Surrogate-model predictions

[estimated HSE06] 4H-SiC, P at a site normally held by C in the first coordination shell of one Cl atom in place of a host Si atom (remark: shallow levels aren't counted): +4/+3 thermodynamic level (from VBM) = 0.07 eV